ML-HSE06 predicts that Rb2Y6Zn3Po13 (Fm-3m, cubic) has an estimated band gap of 0.67 eV. ML-r2SCAN gives ZrWO5 (P21/c) a formation energy of -2.88 eV per atom. ML-r2SCAN+rVV10 predicts that Cu3Au(111) deposited on MoSi2(101) (molybdenum disilicide type) (remark: this method failed a lab check) has a work of separation of 3.10 J/m². ML-r2SCAN predicts that a neutral vacancy on the N sublattice in MnScTi3N5 (P3m1, trigonal) (N-rich growth conditions) has a formation energy of 1.63 eV. ML-r2SCAN gives Ti8Al13V6SiC6 (Pc) a bulk modulus of 150 GPa. ML-r2SCAN with HSE06's shift predicts that a-Se0.6S0.23As0.17 (remark: a learned potential made the glass; this method failed a lab check) has an estimated Tauc gap of 1.64 eV. ML-r2SCAN predicts that a-Ti0.82B0.18O1.91 (remark: a learned potential made the glass) has a static dielectric constant of 24.6. ML-r2SCAN predicts that amorphous Mg58Si37B5 oxide (remark: a learned potential made the glass) has a static dielectric constant of 7.6.